These calculated values have been blurred a little, so none is exact

4H-silicon carbide [P6₃mc, no. 186], Cl_C–Be_Si pair by approximate HSE => complex binding energy (Fermi level in the middle of the gap, energy released on pairing) 4.58 eV